Surrogate-model predictions

* Pm-3n Cr3Si(100) on Im-3m Li(110): ML-r2SCAN+rVV10 interfacial work of separation 2.2 J/m^2
* stannite-type Ag2ZnSnS4(001) covered by bct In(001): ML-r2SCAN+rVV10 (remark: this method failed a lab check: work of separation) interfacial work of separation 1 J/m^2
* Fm-3m PmPo(100) on P63/m LaBr3(11-20): ML-r2SCAN+rVV10 (remark: this method failed a lab check: work of separation) interfacial work of separation 0.6 J/m^2
* Ce(111)–Al-terminated 211 MAX-type Ti2AlC(0001) interface: ML-r2SCAN+rVV10 (remark: this method has passed no lab check, and failed one on pairs that react) interfacial work of separation 2.5 J/m^2
* orthorhombic CsCuO(110) covered by hexagonal Co(0001): ML-r2SCAN+rVV10 (remark: this method failed a lab check: work of separation) interfacial work of separation 0.5 J/m^2
* trigonal GeO2(01-11) covered by hexagonal V2AlC(0001): ML-r2SCAN+rVV10 (remark: this method failed a lab check: work of separation) interfacial work of separation 3.8 J/m^2
* zircon-type ThSiO4(100) covered by cubic GeTe(111): ML-r2SCAN+rVV10 interfacial work of separation 0.5 J/m^2
* tetragonal Nd2O2Te(103) covered by fcc Cu(100): ML-r2SCAN+rVV10 (remark: this method failed a lab check: work of separation) interfacial work of separation 1.3 J/m^2
* hexagonal PdTe(10-10) covered by trigonal Ni2In3(10-10): ML-r2SCAN+rVV10 interfacial work of separation 1.7 J/m^2
* Sc(0001)–In2O3(11−20) (corundum type) interface: ML-r2SCAN+rVV10 (remark: this method failed a lab check: a work of adhesion's change between two substrates) interfacial work of separation 5.8 J/m^2
* MAX-phase Ti2GaN(10-11) covered by hexagonal MgB2(10-11): ML-r2SCAN+rVV10 interfacial work of separation 2.9 J/m^2
* face-centered cubic Ag(100) covered by trigonal ZrTe2(0001): ML-r2SCAN+rVV10 interfacial work of separation 0.9 J/m^2
* CuZn(110)–Nb-terminated 211 MAX-type Nb2AlC(0001) interface: ML-r2SCAN+rVV10 (remark: this method has passed no lab check, and failed one on pairs that react) interfacial work of separation 4 J/m^2
* SiO2(100) (P41212) covered by rhombohedral Sr2NBr(10-14): ML-r2SCAN+rVV10 interfacial work of separation 2.2 J/m^2
* cubic ZrRh3(100) covered by hexagonal Ru(0001): ML-r2SCAN+rVV10 interfacial work of separation 4.8 J/m^2
* hexagonal Li3As(10-11) covered by orthorhombic NiGe(011): ML-r2SCAN+rVV10 (remark: this method failed a lab check: work of separation) interfacial work of separation 1.3 J/m^2
* hexagonal ZnO(0001)B covered by t-HfO2(101): ML-r2SCAN+rVV10 interfacial work of separation 2.4 J/m^2
* P-421c Pd4S(100) on Pnma CaTiO3(001): ML-r2SCAN+rVV10 (remark: this method failed a lab check: work of separation) interfacial work of separation 1.2 J/m^2
* cubic CoGa(110) covered by hexagonal WN(10-10): ML-r2SCAN+rVV10 interfacial work of separation 1.7 J/m^2
* monoclinic SrBi2O4(100) covered by tetragonal MnIr(112): ML-r2SCAN+rVV10 (remark: this method failed a lab check: work of separation) interfacial work of separation 1.2 J/m^2
* Nb(110)–M′-fergusonite-type YTaO4(010) interface: ML-r2SCAN+rVV10 (remark: this method failed a lab check: a work of adhesion's change between two substrates) interfacial work of separation 1.5 J/m^2
* orthorhombic Sr3As4(010) covered by TiSi2(111) (Fddd): ML-r2SCAN+rVV10 (remark: this method failed a lab check: work of separation) interfacial work of separation 1.1 J/m^2
* rhombohedral AlF3(10-11) covered by α-Al(111): ML-r2SCAN+rVV10 (remark: this method failed a lab check: work of separation) interfacial work of separation 0.6 J/m^2
* hexagonal Ho(10-11) covered by orthorhombic FeAl6(100): ML-r2SCAN+rVV10 interfacial work of separation 2.8 J/m^2